Machine-learning estimates, not calculations

{"compound": "alpha-quartz germanium dioxide", "system": "Al–Ti defect pair (Al_Ge–Ti_Ge)", "method": "estimated HSE06", "E_b (Al_Ge[+] + Ti_Ge[0] → (Al_Ge–Ti_Ge)[+], energy cost of separating the pair) [eV]": 0.34}